Estimates, from a fitted model

Columns: ML-estimated band gap energy [eV]; ML-estimated thermal conductivity [W/(cm K)]; ML-estimated incompressibility [gigapascals]
ordered In0.25Ga0.75P: 2.21, 0.19, 82
Ca2YSbO6: 4.17, 0.034, 148
Ca2HTl5S4: 1.53, 0.0072, 27.9
HfGeRu2: 0.25, 0.08, 238
Mg3Sb1.64Bi0.36: 0.44, 0.013, 41.3
Ag3BiS3: 1.57, 0.0028, 32.2
zinc hydride: 4.64, 0.050, 23.2
B4N0.04C0.96: 1.74, 0.9, 233
Cu0.55Ga0.4Ge0.6S2: 2.34, 0.022, 54
Mn0.18TePb0.82: 0.47, 0.010, 37.3
Ba3Er2P4O16: 6.92, 0.017, 78
As0.92P0.08: 0.66, 0.036, 36.9
La7KS11: 2.74, 0.013, 69
Li4CdN2: 1.82, 0.047, 68
SrCoPSe4: 1.77, 0.013, 32.8
CoSiS5Mo: 1.19, 0.033, 65
TmAg4IrS5: 1.20, 0.0054, 69
ordered Sr0.5Ca2.5N2: 2.04, 0.028, 73
HfAsClO4: 5.02, 0.041, 66
Sc0.9La0.1CuSr0.03O2 (R-3m): 3.85, 0.039, 142
Hg3Bi2(SeF4)2: 3.16, 0.0062, 41.7
Y2CrGaO6: 3.26, 0.036, 190
CsZn2BCl2O3: 6.34, 0.020, 26.4
Li0.3Na0.7ScSe2O6: 5.38, 0.018, 41.5